Estimates, from a fitted model

Columns: ML-estimated highest optical phonon frequency [cm⁻¹]; ML-estimated melting temperature [K]; ML-estimated formation enthalpy [eV/at.]; ML-estimated Debye characteristic temperature [K]
Sr9Al3Ga3As2O23: 896 1798 -2.92 432
Pt4S: 328 1358 -0.03 194
PbTi0.9Zr0.1O3: 771 1390 -2.54 313
LiBr0.15Cl0.85: 238 840 -2.08 370
AgReS2Cl4: 496 581 -0.57 149
Lu2Ni2Hg2Se5O14: 828 1144 -1.44 257
Sr2Mn0.1Ni0.9TeO6: 759 1836 -2.28 391
InB9H6Se4: 3053 700 -0.19 225
Sr3P3NO12: 1368 1335 -2.74 412
LiCoAsS4: 451 901 -0.57 278
AlGaSb2: 327 1034 -0.25 282
CdFeO2: 471 1602 -1.40 371
Li2Cd3AlO8: 784 1253 -1.61 383
Na2B3PO8 [P-1]: 1526 1092 -2.62 562
Tb2TmH3O6: 2187 1597 -2.88 397
Rb2PtI4: 182 764 -1.08 104